## orthorhombic Zn4FeSi8Rh7 [Amm2]
ML-DFT (r2SCAN) results
unscreened Drude plasma frequency ħω_p: 2.94 eV

## tetragonal intermetallic LaSr3Ga2 [P4mm]
ML-DFT (r2SCAN) results
unscreened Drude plasma frequency ħω_p: 2.66 eV

## tetragonal intermetallic Li2Sc4Ga3Cu4 [P-4m2]
ML-DFT (r2SCAN) results
unscreened Drude plasma frequency ħω_p: 3.05 eV

## orthorhombic intermetallic Ba3ZrY [Cmcm]
ML-DFT (r2SCAN) results
unscreened Drude plasma frequency ħω_p: 1.92 eV